Within ML-r2SCAN+rVV10 with HSE06 band edges, Si₂N₂O(110) (Cmc2₁) on top of RbN₃(100) (I4/mcm), coincidence cell 2 is found to have a valence offset (film less substrate) of -0.13 eV.
Pnma SrHfO3(001) on C2/c CaAl4O7(11-1) was studied in ML-r2SCAN+rVV10 with HSE06 band edges, where its valence offset (film less substrate) equals 0.07 eV.
SrTe(100) (Fm3̄m) on top of CaSe(100) (Fm3̄m), coincidence cell 2 was studied in ML-r2SCAN+rVV10 with HSE06 band edges, where its valence offset (film less substrate) equals 0.54 eV.
Within ML-r2SCAN+rVV10 with HSE06 band edges, Ge₂As₂Te₅(0001) (P3̄m1) on top of SrCN₂(011̄2) (R3̄m) is found to have a valence offset (film less substrate) of 0.65 eV.
I41/amd YPO4(110) on Fm-3m K2PdCl6(111) was studied in ML-r2SCAN+rVV10 with HSE06 band edges, where its valence offset (film less substrate) equals -0.45 eV.
Within ML-r2SCAN+rVV10 with HSE06 band edges, BeTe(110) (F4̄3m) on top of SnO₂(101) (P4₂/mnm) is found to have a valence offset (film less substrate) of 2.80 eV.
PbTe(110) (Fm3̄m) on top of Si(111) (Fd3̄m) was studied in ML-r2SCAN+rVV10 with HSE06 band edges, where its valence offset (film less substrate) equals -0.18 eV.
Within ML-r2SCAN+rVV10 with HSE06 band edges, Pm-3m RbAu(100) on Fd-3m Si(100) is found to have a valence offset (film less substrate) of -0.05 eV.
R-3m CuAlO2(01-12) on Pm-3m SrZrO3(110) was studied in ML-r2SCAN+rVV10 with HSE06 band edges, where its valence offset (film less substrate) equals 1.93 eV.
Within ML-r2SCAN+rVV10 with HSE06 band edges, Sb₂S₃(100) (Pnma) on top of HfZrO₄(001) (P2₁) [ferroelectric hafnia (100)] is found to have a valence offset (film less substrate) of 2.32 eV.
CuGaS₂(110) (I4̄2d) on top of InGaAs₂(100) (P4̄m2) [zincblende (110)] was studied in ML-r2SCAN+rVV10 with HSE06 band edges, where its valence offset (film less substrate) equals -0.53 eV.
Within ML-r2SCAN+rVV10 with HSE06 band edges, RbH(110) (Fm3̄m) on top of GaP(100) (F4̄3m) is found to have a valence offset (film less substrate) of -1.53 eV.
AlAs(110) (F4̄3m) on top of SrHfO₃(010) (Pnma) was studied in ML-r2SCAN+rVV10 with HSE06 band edges, where its valence offset (film less substrate) equals 3.08 eV.
Within ML-r2SCAN+rVV10 with HSE06 band edges, SiC(110) (F4̄3m) on top of MgSe₂(110) (Pa3̄), coincidence cell 2 is found to have a valence offset (film less substrate) of -0.33 eV.
Within ML-r2SCAN+rVV10 with HSE06 band edges, SrO(100) (Fm3̄m) on top of CsAuCl₃(112) (I4/mmm) is found to have a valence offset (film less substrate) of 0.36 eV.
P-3m1 Pr2O3(0001) on P-3m1 CaMg2As2(0001) was studied in ML-r2SCAN+rVV10 with HSE06 band edges (remark: 4f levels left out), where its valence offset (film less substrate) equals -2.98 eV.
Within ML-r2SCAN+rVV10 with HSE06 band edges, CaTe(100) (Fm3̄m) on top of CaAgAs(101̄0) (P6̄2m) is found to have a valence offset (film less substrate) of -1.53 eV.
Within ML-r2SCAN+rVV10 with HSE06 band edges, P63/mmc InSe(0001) on I-42d CaGeN2(110) is found to have a valence offset (film less substrate) of -0.38 eV.
Within ML-r2SCAN+rVV10 with HSE06 band edges, R-3m KPrS2(10-14) on Fm-3m SrS(100) (remark: 4f levels left out) is found to have a valence offset (film less substrate) of 0.05 eV.
MoTe₂(0001) (P6₃/mmc) on top of KH(100) (Fm3̄m) was studied in ML-r2SCAN+rVV10 with HSE06 band edges, where its valence offset (film less substrate) equals -0.07 eV.
R-3m LiCoO2(10-14) on F-43m SiC(110) was studied in ML-r2SCAN+rVV10 with HSE06 band edges, where its valence offset (film less substrate) equals -1.11 eV.
Within ML-r2SCAN+rVV10 with HSE06 band edges, LiNbO₂(0001) (P6₃/mmc) on top of CaCd₂P₂(0001) (P3̄m1) is found to have a valence offset (film less substrate) of 0.43 eV.
Zn₃P₂(001) (P4₂/nmc) on top of K₂PtCl₄(111) (P4/mmm) was studied in ML-r2SCAN+rVV10 with HSE06 band edges, where its valence offset (film less substrate) equals 2.47 eV.
Within ML-r2SCAN+rVV10 with HSE06 band edges, BiNbO₄(110) (Pnna) on top of BaCaSn(101) (Pnma) is found to have a valence offset (film less substrate) of -3.27 eV.
ZnSiO₃(100) (C2/c) on top of PbSe(110) (Fm3̄m) was studied in ML-r2SCAN+rVV10 with HSE06 band edges, where its valence offset (film less substrate) equals -3.05 eV.
Within ML-r2SCAN+rVV10 with HSE06 band edges, SrCl₂(111) (Fm3̄m) on top of CaH₂(011) (Pnma) is found to have a valence offset (film less substrate) of -2.04 eV.
NaBr(100) (Fm3̄m) on top of ErAuSn(110) (F4̄3m) was studied in ML-r2SCAN+rVV10 with HSE06 band edges (remark: 4f levels left out), where its valence offset (film less substrate) equals -4.35 eV.
K₂Te(111) (Fm3̄m) on top of ZnGa₂O₄(111) (Fd3̄m) was studied in ML-r2SCAN+rVV10 with HSE06 band edges, where its valence offset (film less substrate) equals 1.42 eV.
RbTbS₂(101̄4) (R3̄m) on top of TiTe₂(0001) (P3̄m1) was studied in ML-r2SCAN+rVV10 with HSE06 band edges (remark: 4f levels left out), where its valence offset (film less substrate) equals -0.30 eV.
Within ML-r2SCAN+rVV10 with HSE06 band edges, F-43m SiC(100) on F-43m GaAs(110) is found to have a valence offset (film less substrate) of -1.14 eV.
I4mm BaSrTi2O6(100) [perovskite (110)] on Cmc21 Bi2SiO5(100) was studied in ML-r2SCAN+rVV10 with HSE06 band edges, where its valence offset (film less substrate) equals 0.12 eV.
Within ML-r2SCAN+rVV10 with HSE06 band edges, I-42d CuAlS2(110) on F-43m SiC(110) is found to have a valence offset (film less substrate) of 0.16 eV.